Estimated by a model fitted to DFT

Within surrogate HSE06, Hf on Ga's site next to interstitial Cl in beta-Ga2O3 [C2/m] is found to have a binding energy (positive if they attract) (Hf_Ga(+1) + Cl_i(+1) → Hf_Ga–Cl_i(+2)) of -0.22 eV. Within estimated r2SCAN, vacancy-assisted diffusion of substitutional W on Si sites in orthorhombic nickel monosilicide [Pnma] is found to have a migration barrier of 1.91 eV. Within estimated HSE06, a complex of Ti substituting for Al and Te substituting for O (TiAl–TeO) in α-aluminum(III) oxide [R-3c] is found to have a binding energy (positive if they attract) (Te_O(0) + Ti_Al(-1) → Te_O–Ti_Al(-1)) of 0.6 eV. Ni<sub>i</sub> diffusion in tetragonal zirconium(IV) oxide [P4<sub>2</sub>/nmc] (q=+1) was studied in estimated HSE06, where its migration barrier equals 1.86 eV. Within ML-predicted HSE06, a complex of the Zr vacancy and B substituting for Zr (VZr–BZr) in ordered Hf<sub>0.5</sub>Zr<sub>0.5</sub>O<sub>2</sub> [Pc] (alloy in an ordered configuration) is found to have a binding energy (positive if they attract) (B_Zr(-1) + v_Zr(-2) → B_Zr–v_Zr(-3)) of 0.85 eV. Within estimated HSE06, interstitial Ga next to interstitial N in wurtzite GaN [P63mc] is found to have a binding energy (positive if they attract) (Ga_i(+2) + N_i(+1) → Ga_i–N_i(+3)) of 1.03 eV. S<sub>i</sub> diffusion in zinc-blende gallium(III) antimonide [F-43m] (q=-2) was studied in estimated HSE06, where its migration barrier equals 1.2 eV. Within estimated HSE06, vacancy-assisted diffusion of substitutional Nb on Si sites in 4H-carborundum [P6<sub>3</sub>mc] (q=+1) is found to have a migration barrier of 6.12 eV.